| crystal | symmetry | case | theory | remark | result |
|---|---|---|---|---|---|
| hexagonal LiClN4·3H2O | P6_3mc, hexagonal | - | ML-r2SCAN+rVV10 | - | mh 5.6 m_e |
| VP2 | Pnma | (001) surface | an ML model of the study of adsorption in HSE06+D4 (starting from r2SCAN's structures) | - | oxygen adsorption energy E_ads at the HSE06-D4 level -0.32 eV |
| orthorhombic RbCu2TaTe4 | Ama2, orthorhombic | - | ML-r2SCAN+rVV10 | - | shear modulus G 10.4 GPa |
| orthorhombic C4H8N2O2(001) surface | Pbca, orthorhombic | from the bulk band edges | ML-HSE06 | - | ionization energy 6.86 eV |
| a-As27Sb15S58 | - | - | an ML model of a learned potential | - | density 3.41 g/cm^3 |
| Ni2P–O-terminated diamond(111) interface | - | - | ML-r2SCAN with HSE06 band edges | this method failed a lab check | Ec − EF at the interface 3.58 eV |
| NbCrAl | Cmcm | - | ML-r²SCAN | - | shear modulus G 90 GPa |
| rhombohedral NaAu4Sb2(10-11) surface | R-3m, rhombohedral | - | ML-r²SCAN | - | electron work function 4.32 eV |
| P-6m2 TaN(10-10) on Fd-3m MgIn2S4(100) | - | - | ML-r2SCAN+rVV10 with HSE06 band edges | this method failed a lab check | Ec − EF at the interface 0.71 eV |
| Ga0.875In0.125Sb/In0.5625Ga0.4375As0.8125Sb0.1875 (substrate: InAs(001)) | - | - | ML-HSE06 + spin-orbit coupling | this method failed a lab check | hole barrier from In0.125Ga0.875Sb into In0.5625Ga0.4375As0.8125Sb0.1875 0.41 eV |
| CsZnAuSe2 | Cmme | - | ML-r2SCAN+rVV10 | - | mh 0.64 m_e |
| tetragonal As2O5 | - | Se at the As position | ML-DD-RSH-CAM | further charges may be stable | (+/0) level relative to the valence band maximum 4.23 eV |
| Tl2SeO3 | P63/mmc | - | ML-HSE06 | - | predicted energy gap 3.20 eV |
| tetragonal Cs4Ge3C18 | P4/mmm, tetragonal | - | ML-r²SCAN | - | bulk modulus 62 GPa |
| a-Zr0.57Al0.43O1.343N0.295 | - | - | ML-r2SCAN+rVV10 | a learned potential made the glass | density 4.68 g/cm^3 |
| orthorhombic CuHg2InS4 | Pmn2_1, orthorhombic | Nd at the Cu position, in the growth regime where the defect forms most readily | ML-r2SCAN with HSE06 band edges | further charges may be stable | defect formation energy E^f for a mid-gap Fermi level 1.09 eV |
| Fe37Co31W11B21 metallic glass | - | - | ML-r²SCAN | a learned potential made the glass | density 9.61 g/cm^3 |
| a-Sr0.6Sc0.4O0.918N0.188 | - | - | ML-r²SCAN | a learned potential made the glass | formation energy per atom (ΔEf) -2.68 eV per atom |
| amorphous S82Y18 oxynitride with 37% N | - | - | an ML model of a learned potential | - | density 3.53 g/cm^3 |
| KTa0.75Nb0.25O3/Y0.5Bi0.5ScO3 on GdScO3(001) | - | - | an ML model of a dielectric-dependent hybrid + spin-orbit coupling | this method failed a lab check | electron barrier from KTa0.75Nb0.25O3 into Y0.5Bi0.5ScO3 1.67 eV |
| monoclinic Bi9Te18As2P | Cm, monoclinic | - | ML-r2SCAN+rVV10 | - | E_f -0.13 eV per atom |
| triclinic Ti2CuInO6 | P1, triclinic | - | ML-r2SCAN+U | - | conduction-band effective mass 2.11 m_e |
| rhombohedral GaSe | R3m, rhombohedral | Cr at the Se position, in the growth regime where the defect forms most readily | ML-r2SCAN+rVV10 with HSE06 band edges | further charges may be stable | defect formation energy E^f for a mid-gap Fermi level 2.17 eV |
| Al0.75In0.25N/Zn0.8125Cd0.1875O (substrate: ZnO(0001)) | - | - | ML-HSE06 + spin-orbit coupling | this method failed a lab check | hole barrier from In0.25Al0.75N into Cd0.1875Zn0.8125O -0.35 eV |
| Al2O3/crystalline Ti3V interface | - | - | ML-r²SCAN | a learned potential made the glass; this method failed a lab check | EWF 3.67 eV |
| rhombohedral Ge2TeS3 | R-3c, rhombohedral | Te–Ge antisite pair, charge: 0 | ML-r2SCAN+rVV10 | - | total energy change on exchanging the positions of two nearby atoms 2.48 eV |
| orthorhombic Ni4GeAs(201) surface | Pnma, orthorhombic | - | ML-r²SCAN | - | γ_surf 1.25 J/m^2 |
| tetragonal Rh9Ga2Sb | P4/mmm, tetragonal | - | ML-r²SCAN | - | E_f -0.31 eV per atom |
| In4Sn3O12(01-1) (P-1)/SrS(100) (Fm-3m) junction, lattice match 2 | - | - | ML-r2SCAN+rVV10 | this method failed a lab check | W_sep 1.00 J/m^2 |
| monoclinic Cu2CdGe3S8 | P2, monoclinic | - | ML-r2SCAN+rVV10 | - | lattice contribution to the thermal conductivity at room temperature (directional average, single isotope per element, r2SCAN + BTE) 3.4 W/(m K) |
| SrPtIn4 | Cmcm | (001) surface | ML-RPBE | - | CO adsorption energy (RPBE) -0.50 eV |
| a-(Ga2O3)0.388(ZnO)0.507(In2O3)0.104 | - | - | ML-r2SCAN+rVV10 | a learned potential made the glass | Young's modulus E 103 GPa |